According to an ML model of a dielectric-dependent hybrid + spin-orbit coupling, the β-Al0.25In0.25Ga1.5O3/β-AlGaO3 heterojunction, pseudomorphic on β-Al0.75Ga1.25O3(−201) (remark: this method failed a lab check) has a CBO (β-AlGaO3 − β-Al0.25In0.25Ga1.5O3) of 0.80 eV.
According to ML-DFT (r2SCAN), Hg3Ir7Sn3Y4 in P-1 has a formation energy of -0.55 eV/atom.
At the ML-hybrid DFT (HSE06) level, Ca3Ni6Sb4As2 in Immm shows an estimated bandgap energy of 0.00 eV.
At the ML-r2SCAN+rVV10 level, amorphous 80HfO2–20ZnO (mol%) (remark: a learned potential made the glass) shows a mass density ρ_m of 9.01 g/cc.
At the ML-DFT (r2SCAN) level, BCrZr in C2/m shows a bulk modulus B_0 of 168 GPa.
At the ML-RPBE level, an AsNiV6Y4(21-30) slab in P63/mmc shows a ΔE_OH* (RPBE) of -2.30 eV.
According to ML-DFT (r2SCAN), Pt3Sr3Zn8 in Immm has a bulk modulus B_0 of 68 GPa.
According to ML-DFT (r2SCAN), a dilute Mo dopant in Ag in Fm-3m has a heat of solution with respect to the pure elemental solute of 2.63 eV.
At the ML-DFT (r2SCAN) level, monoclinic double perovskite CaMoO6Sr2 (T = 300 K) shows an isotopically pure lattice thermal conductivity of 2.45 W m-1 K-1.
According to ML-DFT (r2SCAN), a Ce4N12Pr4ScZr(1 0 1) slab in P4/mmm has a work function φ of 3.48 eV.
At the ML-r2SCAN+rVV10 with HSE06 band edges level, monolayer α-In2Se3 (octahedral In down) on TiC(100) (remark: this method failed a lab check) shows an electron injection barrier of -0.37 eV.
At the ML-r2SCAN on a learned potential's paths level, copper vacancy hopping in BaCu2S3 in Imm2 (path: the easiest) shows a migration energy barrier of 0.74 eV.
At the ML-DFT (r2SCAN) level, crystalline TaTiC2 on amorphous HfO2 (remark: a learned potential made the glass; this method failed a lab check) shows an effective metal work function of 4.07 eV.
According to ML-r2SCAN+rVV10, a Pb(111)/Ti5Si3(10−10) stack (remark: this method failed a lab check) has a work of separation of 1.59 J/m².
At the ML-DFT (r2SCAN) level, a Cu3IrS4(2 1 1) slab in I-42m shows a surface energy of 0.57 J/m².
At the ML-DFT (r2SCAN) level, diamond(111) covered by ReSi shows an interfacial energy γ of 3.39 J/m².